Estimated by a model fitted to DFT

At the ML-estimated hybrid DFT (HSE06) level, the complex formed by substitutional iodine on the nitrogen site and a gallium-on-nitrogen antisite in wurtzite gallium mononitride shows a binding energy of the complex ((Ga_N–I_N)⁰ formed from Ga_N²⁻ + I_N²⁺, energy cost of separating the pair) of 1.79 eV.